Surrogate-model predictions

a TiSe (10-10)/Ga<sub>4</sub>GeO<sub>8</sub> (001) stack was studied in estimated r²SCAN+rVV10 (remark: this method failed a lab check: work of separation), where its ideal work of separation (W<sub>sep</sub>) equals 1.18 J/m². Within estimated r²SCAN+rVV10, an Ag<sub>2</sub>F (10-10)/CoCr<sub>2</sub>O<sub>4</sub> (100) stack (remark: this method failed a lab check: work of separation) is found to have an ideal work of separation (W<sub>sep</sub>) of 1.95 J/m². Within estimated r²SCAN+rVV10, a Pd<sub>3</sub>B (110)/Zr<sub>9</sub>S<sub>2</sub> (001) stack is found to have an ideal work of separation (W<sub>sep</sub>) of 4.35 J/m². a Cr<sub>5</sub>B<sub>3</sub> (101)/NbRh<sub>3</sub> (110) stack was studied in estimated r²SCAN+rVV10, where its ideal work of separation (W<sub>sep</sub>) equals 5.23 J/m². Within estimated r²SCAN+rVV10, a CoGe<sub>2</sub> (111)/Ru (0001) stack is found to have an ideal work of separation (W<sub>sep</sub>) of 3.49 J/m². a Nb<sub>3</sub>Se<sub>4</sub> (10-10)/Nb (110) stack was studied in estimated r²SCAN+rVV10, where its ideal work of separation (W<sub>sep</sub>) equals 2.04 J/m². Within estimated r²SCAN+rVV10, a PbClF (001)/CoCr<sub>2</sub>O<sub>4</sub> (100) stack is found to have an ideal work of separation (W<sub>sep</sub>) of 1.05 J/m². Within estimated r²SCAN+rVV10, a LaMg<sub>2</sub> (111)/Ti<sub>2</sub>AlC (0001) stack is found to have an ideal work of separation (W<sub>sep</sub>) of 2.88 J/m².